Estimated by a model fitted to DFT

BaAgP(0001) [P6_3/mmc] deposited on LaNbO4(22-1) [C2/c] | ML-r2SCAN+rVV10 | work of separation W_sep 0.64 J m-2
Ga2Se3(010) [Cc] deposited on RbNdO2(10-14) [R-3m] | ML-r2SCAN+rVV10 | work of separation W_sep 0.82 J m-2
P41212 TeO2(101) on Pnma BaCl2(100) | ML-r2SCAN+rVV10 | work of separation W_sep 0.6 J m-2
Fm-3m SrF2(110) on Fm-3m KBr(110) | ML-r2SCAN+rVV10 | work of separation W_sep 0.36 J m-2